Estimated by a model fitted to DFT

| compound | functional | remark | work of separation W_sep [J/m²] |
|---|---|---|---|
| ZrPtGe(100) [Pnma]/WSe2(0001) [P63/mmc] | estimated r2SCAN+rVV10 | this method failed a lab check: work of separation | 1.35 |
| P63/mmc Co(0001) on I4/mmm La2BiO2(103) | estimated r2SCAN+rVV10 | - | 1.72 |
| CsPbBr3(110) [Pm-3m]/ZnSe(100) [F-43m] | estimated r2SCAN+rVV10 | - | 0.27 |
| YSi2(11-20) [P6/mmm]/LaH2(111) [Fm-3m] | estimated r2SCAN+rVV10 | - | 1.9 |
| HfTe2(0001) [P-3m1]/V3Si(100) [Pm-3n] | estimated r2SCAN+rVV10 | - | 1.54 |
| NiB(010) [Cmcm]/AuSn(10-10) [P63/mmc] | estimated r2SCAN+rVV10 | - | 1.61 |
| Fd-3m LaPt2(100) on I4/mmm Pt2Si(100) | estimated r2SCAN+rVV10 | - | 2.87 |
| ZrGe2(001) [Cmcm]/V2GaC(0001) [P63/mmc] | estimated r2SCAN+rVV10 | - | 3.94 |
| Hf3AlN(021) [Cmcm]/V3B2(100) [P4/mbm] | estimated r2SCAN+rVV10 | - | 5.1 |
| P42/n Zr3Si(100) on I-4 Cu2ZnSnS4(100) | estimated r2SCAN+rVV10 | this method failed a lab check: work of separation | 3.26 |
| HfB2(11-20) [P6/mmm]/Bi2O2Se(101) [I4/mmm] | estimated r2SCAN+rVV10 | this method failed a lab check: work of separation | 1.49 |
| YCu5(10-10) [P6/mmm]/BiTaO4(100) [Pnna] | estimated r2SCAN+rVV10 | this method failed a lab check: work of separation | 2.69 |